ML estimates for known or invented materials.

Calculations on SnAg₂HfSe₂S₂ [C2] with ML-r2SCAN+rVV10 and r2SCAN yield an average ħω_LO of 20.1 meV.
Calculations on Pd₃Bi₄NiSc₄ [F-43m] with ML-r2SCAN yield an average ħω_LO of 24.6 meV.
Calculations on Hg₈P₂Se₇ [P222₁] with ML-r2SCAN yield an average ħω_LO of 12.0 meV.
Calculations on KC3O5N4H [P21/c] with ML-r2SCAN yield an average ħω_LO of 30.2 meV.
With ML-r2SCAN+rVV10 and r2SCAN, we obtain for Sr₄Te₃Se [P2/c] an average ħω_LO of 21.1 meV.
With ML-r2SCAN, we obtain for Ni₆CdHfBaO₁₀ [Fm-3m] an average ħω_LO of 57.1 meV.
With ML-r2SCAN+rVV10 and r2SCAN, we obtain for SrRaOSe [R3m] an average ħω_LO of 34.2 meV.
Calculations on Rh₄InAgO₈ [F-43m] with ML-r2SCAN yield an average ħω_LO of 48.9 meV.
Calculations on Ac₂Ge₂O₇ [Fd-3m] with ML-r2SCAN yield an average ħω_LO of 65.2 meV.
Calculations on NbAgCs₂S₄ [Fddd] with ML-r2SCAN+rVV10 and r2SCAN yield an average ħω_LO of 16.6 meV.
Calculations on Sn₃CeBaO₉ [P-6c2] with ML-r2SCAN yield an average ħω_LO of 55.6 meV.
With ML-r2SCAN, we obtain for Sc₁₂SrBa₂O₂₁ [C2/c] an average ħω_LO of 69.5 meV.
With ML-r2SCAN, we obtain for strontium orthotitanate (Sr₂TiO₄) [Fd-3m] an average ħω_LO of 59.0 meV.
With ML-r2SCAN, we obtain for TlNiLaS₄ [P-1] an average ħω_LO of 18.5 meV.
With ML-r2SCAN, we obtain for LuCaBaHO₃ [Pnma] an average ħω_LO of 61.3 meV.
With ML-r2SCAN, we obtain for InLi₃GeO₅ [Pna2₁] an average ħω_LO of 72.8 meV.